Estimates, from a fitted model

# ML-estimated elastic constant C11 [GPa]; ML-estimated volume per atom [Å^3]; ML-estimated formation energy [eV/atom]; ML-estimated melting point [K]
PrAgF4 125 14.9 -3.3 1100
ErNi2Te2C 151 18.5 -0.49 1400
V0.9Ni0.1 261 13.5 -0.09 1800
Rb3Cl2F9 21.6 18.4 -1.7 470
CeGeO4 296 12.7 -2.8 1800
K3TaGaPS8 38.4 26 -1.1 1000
Pb3SrTa2O9 131 14.8 -2.4 1600
Ga0.95Mn0.05 (P6_3/mmc) 95 17.9 -0.07 510
YNi2B2S 264 12.3 -0.8 1800
Zn3Ga2Si3O12 272 9.9 -2.6 1700
Na2ZrCrN3 217 12.9 -1.0 1600
Cr0.93Fe0.07 (Im-3m) 338 12.0 0.08 2000
Mn0.48Fe0.52 184 12.0 -0.03 1600
Ti0.37V0.63 162 15.3 -0.03 1700
F2 6.3 15.2 -0.22 78
YbBAu (P-6m2) 198 16.4 -0.56 1600